# Output of a DFT surrogate for known or invented materials (not simulated directly)

[ML-HSE] cubic K₂YPuO₆ (potassium yttrium plutonium oxide) (Fm-3m): predicted VBM–CBM gap = 3.22 eV
[ML-GW (G0W0@r2SCAN)] monoclinic SrLaF₅ (strontium lanthanum fluoride) (Pm): predicted VBM–CBM gap = 11.16 eV
[ML-HSE] PbBi2ThGe3O12 (C2/c): predicted VBM–CBM gap = 4.31 eV
[ML-HSE] monoclinic Cd₃B₂I₁₂ (Pm): predicted VBM–CBM gap = 3.26 eV
[ML-G0W0 with spin-orbit coupling] HgSe2S4 (C2): predicted VBM–CBM gap = 2.27 eV
[ML-HSE] Cs5Li3Tl6Ge4I22 (Cmcm): predicted VBM–CBM gap = 2.16 eV
[ML-HSE] monoclinic PrY₃S₆ (praseodymium yttrium sulfide) (P2₁/m) (remark: 4f levels left out): predicted VBM–CBM gap = 1.82 eV
[ML-HSE] FrOsF6 (R-3m): predicted VBM–CBM gap = 3.82 eV
[ML-HSE] tetragonal PbNi₂V₂O₈ (lead nickel vanadium oxide) (I4₁cd): predicted VBM–CBM gap = 4.05 eV
[ML-HSE] tetragonal Mg₁₇Co₃O₂₀ (magnesium cobalt oxide) (I4/m): predicted VBM–CBM gap = 4.48 eV
[ML-HSE] cubic K₆BaBr₈ (potassium barium bromide) (Fm-3m): predicted VBM–CBM gap = 5.78 eV
[ML-HSE] Mn3Zn4Te4SO2 (I-42m): predicted VBM–CBM gap = 1.87 eV